Values estimated by a neural network for known or invented materials (not simulated directly).

* C15 MgCu2 (111)/hexagonal Ta2GaC (0001) interface: ML-r2SCAN+rVV10 (remark: this method failed a lab check) ideal work of separation (W_sep) 4.28 J/m^2